Compound & Method & Remark & n-type barrier height [eV] \\
\hline
monolayer Bi2Se3 on Tl(10-10) & ML-r2SCAN+rVV10 with HSE06 band edges & this method failed a lab check & -0.88 \\
ZrC (100) contact to monolayer PdS$_2$ & ML-r2SCAN+rVV10 with HSE06 band edges & this method failed a lab check & 0.53 \\
Ga (010) contact to monolayer BiOI & ML-r2SCAN+rVV10 with HSE06 band edges & this method failed a lab check & -0.36 \\
ZrTe$_2$ contact to monolayer BiOI & ML-r2SCAN+rVV10 with HSE06 band edges & this method failed a lab check & 0.18 \\
Pd (111) contact to monolayer WSi$_2$N$_4$ & ML-r2SCAN+rVV10 with HSE06 band edges & this method failed a lab check & 1.34 \\
Ni (111) contact to monolayer GaTe & ML-r2SCAN+rVV10 with HSE06 band edges & this method failed a lab check & 0.70 \\
Ru (10-10) contact to monolayer InSe & ML-r2SCAN+rVV10 with HSE06 band edges & this method failed a lab check & 1.02 \\
Al (110) contact to monolayer PtS$_2$ & ML-r2SCAN+rVV10 with HSE06 band edges & this method failed a lab check & 0.97 \\
monolayer ZrSe3 on Al(111) & ML-r2SCAN+rVV10 with HSE06 band edges & this method failed a lab check & 0.32 \\
NiTe$_2$ contact to monolayer BiOI & ML-r2SCAN+rVV10 with HSE06 band edges & this method failed a lab check & -0.15 \\
Mo (110) contact to monolayer PtTe$_2$ & ML-r2SCAN+rVV10 with HSE06 band edges & this method failed a lab check & 1.01 \\
ZrSiS contact to monolayer ZrNCl & ML-r2SCAN+rVV10 with HSE06 band edges & this method failed a lab check & 0.34 \\
Ir (111) contact to monolayer PtS$_2$ & ML-r2SCAN+rVV10 with HSE06 band edges & this method failed a lab check & 1.27 \\
Pb (110) contact to monolayer MoSSe (S side down) & ML-r2SCAN+rVV10 with HSE06 band edges & this method failed a lab check & 0.22 \\
Ta (110) contact to monolayer ZrS$_3$ & ML-r2SCAN+rVV10 with HSE06 band edges & this method failed a lab check & -0.01 \\
NbN (100) contact to monolayer MoSe$_2$ & ML-r2SCAN+rVV10 with HSE06 band edges & this method failed a lab check & 0.33 \\